Calculated results with some random noise added

compound  symmetry  case  theory  remark  result
α-Al2O3  -  C on Al's site next to a vacancy of O  approximate HSE06  C_Al–v_O(-1) can rearrange into a lower defect; C_Al–v_O(-2) can rearrange into a lower defect; C_Al–v_O can rearrange into a lower defect  -1/-2 thermodynamic level (from VBM) 6.75 eV
ferroelectric orthorhombic HfO2  -  Ti on Hf's site next to interstitial O  approximate HSE06  Ti_Hf–O_i(-6) may not be converged  complex binding energy for total charge -6 0.15 eV
4H-SiC  -  Ge on Si's site next to O on C's site  approximate HSE06  -  binding energy, neutral complex from neutral partners 0.57 eV
HfZrO4  Pc  Mg_Hf-Si_Hf complex, an ordered alloy  approximate HSE06  the host may rearrange around Mg_Hf–Si_Hf(0); the host may rearrange around Mg_Hf(0)  binding energy (positive if they attract) (between neutral defects) 1.56 eV
2H-MoS2  P63/mmc  C on S's site  approximate HSE06  -  distance of the 0/-1 level below the conduction band 0.96 eV
monoclinic ZrO2  P21/c  N occupying one O site in the first coordination shell of a single Ti atom replacing Zr  approximate HSE06  -  fixed-charge binding energy (q = +2) 0.7 eV
rhombohedral perovskite LaAlO3  -  F on O's site next to Hf on Al's site  approximate HSE06  -  fixed-charge binding energy (q = +1) -0.61 eV
Cu2O  Pn-3m  nearest-neighbor pair of a missing O atom and substitutional Cl on the O sublattice  approximate HSE06  -  CBM-referenced depth of ε(0/-1) 0.83 eV